Compound; Space group; Functional; Energy of formation [eV/atom]
CsIF2; P6_3/mmc, #194; ML-HSE06+D3; -1.92
geminite (CuHAsO4·H2O); -; ML-r2SCAN+U; -1.16